Approximate values from a learned model for real and hypothetical materials (not calculations):

We ran ML-r2SCAN on GaAs(100) contacted by LaTe and found that its interface energy is 0.1 J/m².
We ran ML-r2SCAN on a (0 0 1)-oriented surface of Bi16O40S7Se [P1, no. 1] and found that its surface energy is 0.4 J/m².
We ran ML-r2SCAN+D3 on amorphous Ge30Ga27S43 (remark: a learned potential made the glass) and found that its formation energy is -0.4 eV/atom.
We ran ML-r2SCAN on In3N4Sc [Cm, no. 8] (T/K = 300) and found that its isotopically pure lattice thermal conductivity is 59 W/(m K).
We ran ML-r2SCAN on Au2La2O3Se3 [Pbca, no. 61] and found that its electronic permittivity by r2SCAN is 8.
When amorphous Sb oxynitride with 32% N is calculated with ML-HSE06 (remark: a learned potential made the glass), the estimated gap with tail states is 2.5 eV.
When GaInMo2Rh12 [P4/mmm, no. 123] is calculated with ML-r2SCAN, the bulk modulus is 259 GPa.
When Ca3BeAl9Ge4Cl [P1] is calculated with ML-r2SCAN, the resistivity at 300 K is 47 μΩ cm.